Rough figures, taken from calculations and perturbed at random

InGaZnO4 (P2/m), complex of nitrogen incorporated on the oxygen sublattice and tin incorporated on the indium sublattice, an ordered alloy by approximate hybrid DFT (HSE06) (remark: N_O–Sn_In(+5) may not be converged; N_O(+5) may not be converged) => Eb (p-type limit, EF = Ev, positive if bound) -1.56 eV
monoclinic HfO2 (P2_1/c), complex of fluorine incorporated on the oxygen sublattice and hydrogen at an interstitial site by approximate hybrid DFT (HSE06) => Eb ((F_O-H_i)[2-] from F_O[1-] + H_i[1-], positive if bound) 0.09 eV
quartz (SiO2) (P3_221), complex of arsenic incorporated on the silicon sublattice and a silicon vacancy by approximate hybrid DFT (HSE06) (remark: As_Si–v_Si(-1) has rearranged away from the named sites; the host may rearrange around As_Si–v_Si(-1); the host may rearrange around v_Si(-2)) => Eb ((As_Si-V_Si)[1-] from As_Si[1+] + V_Si[2-], positive if bound) 3.67 eV
2H-WSe2, complex of nitrogen incorporated on the selenium sublattice and tantalum incorporated on the tungsten sublattice by approximate hybrid DFT (HSE06) => Eb ((N_Se-Ta_W)[1-] from N_Se[0] + Ta_W[1-], positive if bound) 0.11 eV
zircon-type HfSiO4, complex of boron incorporated on the silicon sublattice and nitrogen incorporated on the oxygen sublattice by approximate hybrid DFT (HSE06) (remark: B_Si–N_O(+4) has rearranged away from the named sites; N_O(+5) may not be converged; the host may rearrange around N_O(+5)) => Eb (p-type limit, EF = Ev, positive if bound) 2.87 eV
wurtzite AlN (P63mc), Mg on Al's site next to Zr on Al's site by approximate hybrid DFT (HSE06) => Eb ((Mg_Al-Zr_Al)[0] from Mg_Al[1-] + Zr_Al[1+], positive if bound) 0.37 eV
cubic GaAs, complex of beryllium incorporated on the gallium sublattice and beryllium incorporated on the gallium sublattice by approximate hybrid DFT (HSE06) => Eb (neutral pair from neutral constituents, positive if bound) -0.57 eV
diamond-cubic Ge, complex of fluorine at an interstitial site and fluorine at an interstitial site by approximate hybrid DFT (HSE06) => Eb ((F_i-F_i)[2-] from F_i[1-] + F_i[1-], positive if bound) -0.41 eV